Estimates for ideal, clean interfaces

At the ML-estimated r²SCAN+rVV10 level, cubic TiC(100)/cubic BP(110) (remark: this method failed a lab check: work of separation) shows a work per unit area to separate the interface into two free surfaces of 1.82 J/m^2.
At the ML-estimated r²SCAN+rVV10 level, rhombohedral Ni3C(11-23)/orthorhombic Co2Si(100) shows a work per unit area to separate the interface into two free surfaces of 4.28 J/m^2.
According to ML-estimated r²SCAN+rVV10, the CuAl2-type Ta2Si(101)/Ba(110) interface (remark: this method has passed no lab check, and failed one on pairs that react) has a reversible work per unit area to separate the interface into two free surfaces of 1.73 J/m^2.
According to ML-estimated r²SCAN+rVV10, pyrite-type PdAs2(100)/tetragonal AgGaSe2(101) (remark: this method failed a lab check: work of separation) has a work per unit area to separate the interface into two free surfaces of 0.85 J/m^2.